Estimated by a model fitted to DFT

## hexagonal NbSi₂ (0001) on a hexagonal WC (10-10) substrate
estimated r2SCAN+rVV10 results
work of separation: 4.02 J/m²

## orthorhombic BiTi₈O₇ (010) on an orthorhombic FeB (110) substrate
estimated r2SCAN+rVV10 results
work of separation: 2.4 J/m²

## orthorhombic FeB (001) on an orthorhombic perovskite SrRuO₃ (010) substrate
estimated r2SCAN+rVV10 results
work of separation: 3.54 J/m²

## L12 Ni₃Si (100) on a cubic Nb₃Sn (100) substrate
estimated r2SCAN+rVV10 results
work of separation: 4.5 J/m²

## hexagonal Tm (10-10) on an orthorhombic Ni₃B (011) substrate
estimated r2SCAN+rVV10 results
work of separation: 4.28 J/m²

## cubic ZnS (110) on a rhombohedral GaF₃ (0001) substrate
estimated r2SCAN+rVV10 results
work of separation: 0.63 J/m²

## cubic YIr₂ (110) on a perovskite LaRhO₃ (100) substrate
estimated r2SCAN+rVV10 results
remark: this method failed a lab check: work of separation
work of separation: 3.36 J/m²

## hexagonal Ti (0001) on a cubic Si (100) substrate
estimated r2SCAN+rVV10 results
remark: this method failed a lab check: work of separation
work of separation: 3.68 J/m²

## Fm-3m InTe(100) on Fd-3m PrMg2(111)
estimated r2SCAN+rVV10 results
work of separation: 1.9 J/m²

## cubic ZrRh₃ (100) on a cubic Cu₃Au (110) substrate
estimated r2SCAN+rVV10 results
work of separation: 3.87 J/m²

## hexagonal Mg (10-11) on a chalcopyrite AgAlTe₂ (101) substrate
estimated r2SCAN+rVV10 results
remark: this method failed a lab check: work of separation
work of separation: 1.06 J/m²

## cubic Li₂S (110) on a monoclinic Bi₂In₄S₉ (100) substrate
estimated r2SCAN+rVV10 results
work of separation: 0.55 J/m²

## Pb(111) on WSi-ended W5Si3(110) (W5Si3 structure)
estimated r2SCAN+rVV10 results
remark: this method has passed no lab check, and failed one on pairs that react
work of separation: 2.12 J/m²

## hcp Os (0001) on an orthorhombic Gd₃GaO₆ (110) substrate
estimated r2SCAN+rVV10 results
remark: this method failed a lab check: work of separation
work of separation: 1.53 J/m²

## R-3c Ni3C(10-14) on I41/amd MoB(001)
estimated r2SCAN+rVV10 results
work of separation: 4.57 J/m²

## trigonal TiTe₂ (0001) on a cubic Rb₂Se (111) substrate
estimated r2SCAN+rVV10 results
remark: this method failed a lab check: work of separation
work of separation: 0.25 J/m²

## orthorhombic PbBr₂ (100) on a cubic Rb₂PtCl₆ (100) substrate
estimated r2SCAN+rVV10 results
work of separation: 0.19 J/m²

## cubic CoSi₂ (110) on a hexagonal ZrNi₃ (0001) substrate
estimated r2SCAN+rVV10 results
work of separation: 4.07 J/m²

## orthorhombic Fe₃Al₂Si₄ (001) on a tetragonal TiAl (001) substrate
estimated r2SCAN+rVV10 results
work of separation: 4.4 J/m²

## α-BiTaO₄ (010) on a monoclinic Ba₂Bi₂O₅ (100) substrate
estimated r2SCAN+rVV10 results
work of separation: 0.4 J/m²

## cubic NbO (100) on a pyrite-type PdSb₂ (100) substrate
estimated r2SCAN+rVV10 results
work of separation: 2.12 J/m²

## tetragonal CuAl₂ (101) on a trigonal BaMg₂Bi₂ (10-11) substrate
estimated r2SCAN+rVV10 results
remark: this method failed a lab check: work of separation
work of separation: 0.99 J/m²

## TaN (10-11) [P-62m] on a tetragonal WO₃ (001) substrate
estimated r2SCAN+rVV10 results
remark: this method failed a lab check: work of separation
work of separation: 1.72 J/m²

## hexagonal Ru (0001) on a NaCl-type NaH (100) substrate
estimated r2SCAN+rVV10 results
remark: this method failed a lab check: work of separation
work of separation: 1.32 J/m²